ML-r2SCAN+rVV10 with HSE06 band edges gives Ni(111) on NaF(001) (rock salt structure) a ΦBn of 4.02 eV. ML-r2SCAN+rVV10 with HSE06 band edges predicts that Ag(111) bonded to La2SiO5(−101) (X1 oxyorthosilicate structure) has a ΦBn of 2.97 eV. ML-r2SCAN+rVV10 with HSE06 band edges predicts that Mo(110) bonded to LiNbO3(11−20) (lithium niobate structure) has a ΦBn of 0.87 eV. ML-r2SCAN+rVV10 with HSE06 band edges gives RuAl(110) bonded to BaO-terminated BaTiO3(001) (cubic perovskite structure) a ΦBn of 1.07 eV. ML-r2SCAN+rVV10 with HSE06 band edges gives CuAu(101) bonded to YTaO4(010) (M′-fergusonite structure) a ΦBn of 1.46 eV. ML-r2SCAN+rVV10 with HSE06 band edges gives CuPd(110) on Ti-ended PbTiO3(100) (tetragonal perovskite structure) a ΦBn of 1.11 eV. ML-r2SCAN+rVV10 with HSE06 band edges predicts that CuZn(110) on SiC(10−10) (4H structure) has a ΦBn of 1.78 eV. ML-r2SCAN+rVV10 with HSE06 band edges gives Tl(0001) bonded to SrO(001) (rock salt structure) a ΦBn of 2.30 eV.